Estimated by a model fitted to DFT

compound, method, remark, work of separation [J/m²]
CoAl(110) on Ti-ended Ti2SnC(0001) (211 MAX structure), ML-estimated r2SCAN+rVV10, "this method has passed no lab check, and failed one on pairs that react", 4.66
P6_3/mmc Nb2AlC(0001) on top of Fm-3m Cu(111), ML-estimated r2SCAN+rVV10, -, 4.46
Pm-3m RuAl(110) on top of Pnma Sr3GeO(100), ML-estimated r2SCAN+rVV10, this method failed a lab check: work of separation, 1.37
I-42m Cu2CdSiTe4(001) on F-43m ZnS(100), ML-estimated r2SCAN+rVV10, -, 0.69
Pm-3m ScRh3(110) on top of P2_1/c LaTaO4(001), ML-estimated r2SCAN+rVV10, this method failed a lab check: work of separation, 1.95
Fm-3m InTe(111) on top of P4_2/mnm IrO2(100), ML-estimated r2SCAN+rVV10, -, 1.91
Pnma Ru4Si3(001) on top of P-6m2 GaSe(0001), ML-estimated r2SCAN+rVV10, this method failed a lab check: work of separation, 0.75
Pmmn RuB2(110) on I4/mmm TiH2(101), ML-estimated r2SCAN+rVV10, -, 3.15
I4/mmm SrGa4(101) on P-6m2 WC(10-11), ML-estimated r2SCAN+rVV10, -, 2.87
P3_221 SiO2(10-10) on top of P2_1/c Sr2B2O5(101), ML-estimated r2SCAN+rVV10, -, 0.95
I-4 ZnIn2Te4(100) on top of F-43m TiPtGe(100), ML-estimated r2SCAN+rVV10, -, 1.43
Pm-3m CuAu3(110) on top of Pm-3m YPd3(111), ML-estimated r2SCAN+rVV10, -, 2.73